# Properties predicted by machine learning

[ML-r²SCAN] LuSrSnTaO₆ (space group F-43m, No. 216), (100) surface: ionization energy = 4.2 eV
[ML-r²SCAN+rVV10] La₂MoSiO₈ (space group Pnma, No. 62), (010) surface: ionization energy = 6.8 eV
[ML-r²SCAN] C₉H₁₂N₈ (space group P-1, No. 2), (11-1) surface: ionization energy = 5.7 eV
[ML-r²SCAN] Ba₂SrAs₂ (space group Ibam, No. 72), (010) surface: ionization energy = 2.9 eV